Estimated by a model fitted to DFT

Fm-3m Co2FeAl(111) on P6222 NbSi2(0001) was studied in ML-r²SCAN+rVV10, where its work of separation equals 4.36 J/m².
Within ML-r²SCAN+rVV10, trigonal SrGeTeO₆(0001) deposited on orthorhombic GdAlO₃(110) is found to have a work of separation of 1.91 J/m².
Pna21 ZnGeN2(010) on Pbcn MgNb2O6(100) was studied in ML-r²SCAN+rVV10, where its work of separation equals 1.53 J/m².
C2/c GdNbO4(110) on Pm-3m Ca3PN(110) was studied in ML-r²SCAN+rVV10, where its work of separation equals 1.59 J/m².
C2/m Gd3BiO3(100) on Fm-3m K2Te(110) was studied in ML-r²SCAN+rVV10, where its work of separation equals 0.72 J/m².
the Pd(001)–Ta-terminated ε-TaN-structured TaN(0001) interface was studied in ML-r²SCAN+rVV10 (remark: this method has passed no lab check, and failed one on pairs that react), where its work of separation equals 5.83 J/m².
hexagonal BaAg₅(0001) deposited on rhombohedral Al₄C₃(0001) was studied in ML-r²SCAN+rVV10 (remark: this method failed a lab check: work of separation), where its work of separation equals 1.27 J/m².
trigonal La₂O₃(0001) deposited on hexagonal MoTe₂(0001) was studied in ML-r²SCAN+rVV10, where its work of separation equals 0.4 J/m².
orthorhombic LaGaO₃(001) deposited on orthorhombic NdRhO₃(100) was studied in ML-r²SCAN+rVV10, where its work of separation equals 3.06 J/m².
cubic Bi₂Ru₂O₇(110) deposited on cubic ZrRu(110) was studied in ML-r²SCAN+rVV10, where its work of separation equals 4.13 J/m².
P21/c La2SiO5(010) on P42/mnm MnO2(100) was studied in ML-r²SCAN+rVV10, where its work of separation equals 1.11 J/m².
TaN(101̄0) [P6̄2m] deposited on orthorhombic TaNi₃(001) was studied in ML-r²SCAN+rVV10, where its work of separation equals 4.28 J/m².